Machine-learning estimates for possibly hypothetical materials (not simulated directly)

ML-r2SCAN meta-GGA run on Fe₆Y₂Sb₃ (P3̄) finished: rms Fermi velocity = 2.40 ×10⁵ m/s
ML-r2SCAN+rVV10 run on Nb₄TaAg₂ (P4̄2m) finished: rms Fermi velocity = 3.35 ×10⁵ m/s
ML-r2SCAN meta-GGA run on InAu₂SrGe (P1) finished: rms Fermi velocity = 7.39 ×10⁵ m/s
ML-r2SCAN meta-GGA run on ThCr2Si2-type Ir₂YSi₂ finished: rms Fermi velocity = 6.01 ×10⁵ m/s